Surrogate-model predictions

{"formula": "crystalline InGaZnO4, with Ga and Zn ordered in rows", "case": "nearest-neighbor pair of a Si atom occupying a Ga site and B at a Ga site", "xc": "estimated HSE06", "remark": "shallow levels aren't counted", "transition level above valence band (+2/+1) [eV]": 0.05}